Estimates, from a fitted model

# ML-estimated C11 [GPa]; ML-estimated polycrystalline shear modulus [GPa]; ML-estimated melting point [K]; ML-estimated bulk modulus [GPa]; ML-estimated heat of formation [eV/atom]
LaAu5 147 26 1500 115 -0.42
Cs9RbY6TlBr29 28.6 7.7 1000 14.0 -2.12
Co-Gd-In compound CoGd8In3 83 27 1300 50.0 -0.44
Hg-Cu compound HgCu 106 20 790 92 0.00
MgCrCo 182 55 1300 110 0.02
Ru-Fe compound Ru0.95Fe0.05 523 180 2300 313 0.03
yttrium iron oxide Y3FeO6 247 66 2200 154 -3.38
vanadium gallium oxide VGaO4 223 54 1300 111 -2.29
Mg7Ge 73 22 870 41.8 -0.11
Sm-Ir compound SmIr (Pm-3m, cubic) 149 34 1900 120 -0.63
Mn-Mg compound Mn3Mg 126 53 1300 79 -0.03
Na-Pd compound NaPd3 154 40 1300 124 -0.14
cesium cadmium hydride CsCdH3 32.9 11 560 14.7 -0.15
silver germanide Ag0.7Ge0.3 118 25 820 93 0.06
AgKO4S 61 15 900 41.7 -1.59
La2P3Sc 152 48 2100 84 -1.70
Co0.982Mn0.018O2H2 128 32 890 53 -1.13
holmium tantalum chromium oxide Ho2TaCrO7 (Fd-3m, cubic) 318 100 2500 192 -3.40
Rb2PtBr6 20.5 7.0 800 13.9 -1.19
Yb-Lu-In-Rh compound Yb3Lu2In16Rh3 127 37 1300 78 -0.53
Nd0.25Gd0.75B1.97 316 110 2300 143 -0.64
Si2MnGa 238 79 1100 129 -0.22
lead magnesium niobium oxide PbMg0.14Nb0.86O3 155 44 1400 95 -2.28
Nb-Rh compound Nb0.99Rh0.01 249 35 2600 174 -0.04
mercury cadmium selenide Hg3CdSe4 71 15 1100 53 -0.33
Mo-Ti-V compound MoTiV 255 56 2000 175 -0.11
Pt-Ag compound Pt0.8Ag0.2 (Fm-3m, cubic) 303 68 1700 238 0.02
Na2TeBr6 22.4 6.7 740 15.5 -1.02
Ta-Zr compound Ta0.4Zr0.6 147 24 2000 113 -0.05
Al2Zn3Si3O12 294 90 1800 179 -2.88
Cl9Li3W 25.2 9 560 17.1 -1.45
Co-Ir compound Co23Ir6 300 100 1700 211 -0.01